Rb2Sn2Te3 [C2/c, monoclinic] | ML-r2SCAN+rVV10 and r2SCAN | ΣI_IR 820 km/mol